cesium uranium selenide (Cs₂U₂Se₇) (space group C2/m), at 300 kelvin
functional: ML-r²SCAN
isotopically pure lattice thermal conductivity: 0.63 W/(m K)

C8H5NOS2 (space group Pna21), at 300 K
functional: ML-r²SCAN
isotopically pure lattice thermal conductivity: 1.51 W/(m K)

Sm₂GeB₂O₈ (space group Pbcn)
functional: ML-r²SCAN
mean lattice thermal conductivity with one isotope of each element at 300 K by the Boltzmann equation in r2SCAN: 5.0 W/(m K)

cadmium telluride (CdTe) (space group F4̄3m), temperature: 300
functional: ML-r2SCAN+rVV10
mean lattice thermal conductivity with one isotope of each element at 300 K by the Boltzmann equation in r2SCAN: 5.6 W/(m K)

aluminum iridium vanadium oxide (AlIrV₂O₈) (space group C2/m), at 300 kelvin
functional: ML-r2SCAN+U
isotopically pure lattice thermal conductivity: 15.3 W/(m K)

Cd₂InCuTe₂Se₂ (space group P1̄), at 300 kelvin
functional: ML-r2SCAN+rVV10
isotopically pure lattice thermal conductivity: 2.95 W/(m K)

Li₃PS₄ (space group I4̄2m)
functional: ML-r²SCAN
mean lattice thermal conductivity with one isotope of each element at 300 K by the Boltzmann equation in r2SCAN: 6.4 W/(m K)

Ti₈Nb₃SbO₂₆ (space group P1), at 300 kelvin
functional: ML-r²SCAN
isotopically pure lattice thermal conductivity: 3.3 W/(m K)

Ba3CrMo2O9 (space group P-3m1), at 300 K
functional: ML-r2SCAN+U
isotopically pure lattice thermal conductivity: 10.3 W/(m K)

CdLaPSe (space group R3m)
functional: ML-r²SCAN
mean lattice thermal conductivity with one isotope of each element at 300 K by the Boltzmann equation in r2SCAN: 4.1 W/(m K)

sodium yttrium manganese oxide (NaYMnO₄) (space group Pbcm), at 300 kelvin
functional: ML-r²SCAN
isotopically pure lattice thermal conductivity: 5.1 W/(m K)

ZnGe₂Se (space group R3m), at 300 kelvin
functional: ML-r2SCAN+rVV10
isotopically pure lattice thermal conductivity: 16.3 W/(m K)